amorphous Ti<sub>0.84</sub>Si<sub>0.16</sub>O<sub>2</sub> by ML-r²SCAN with HSE06's shift (remark: a learned potential made the glass; this method failed a lab check) -> estimated Tauc gap 4.11 eV
amorphous La<sub>0.42</sub>Hf<sub>0.37</sub>Sr<sub>0.21</sub>O<sub>1.58</sub> by ML-r²SCAN with HSE06's shift (remark: a learned potential made the glass; this method failed a lab check) -> estimated Tauc gap 5.27 eV
amorphous silicon strontium oxynitride (Sr/(Si+Sr) = 0.26, N/(N+O) = 0.5) by ML-r²SCAN with HSE06's shift (remark: a learned potential made the glass; this method failed a lab check) -> estimated Tauc gap 4.86 eV
amorphous Si<sub>0.56</sub>Li<sub>0.28</sub>Nb<sub>0.16</sub>O<sub>1.66</sub> by ML-r²SCAN with HSE06's shift (remark: a learned potential made the glass; this method failed a lab check) -> estimated Tauc gap 4.81 eV